Estimates, from a fitted model

For each compound: ML-estimated thermal conductivity κ [W/mK]; ML-estimated Hill shear modulus [gigapascals]
barium lanthanum fluoride Ba₀.₅La₀.₀₀₁F₂.₅ = 1.12 10
lithium zirconium oxide LiZrO₂ = 32.1 80
strontium scandium selenide SrSc₂Se₄ = 1.85 32
silver mercury bromide AgHgBr₃ = 0.300 6.5
niobium tantalum selenide Nb₀.₅₈Ta₀.₄₂Se₂ (P6₃/mmc, No. 194) = 4.24 27
CsBeI3 = 0.54 5.4
Co5InSb2 = 12.2 57
cadmium beryllium telluride Cd₀.₉₈Be₀.₀₂Te = 3.26 14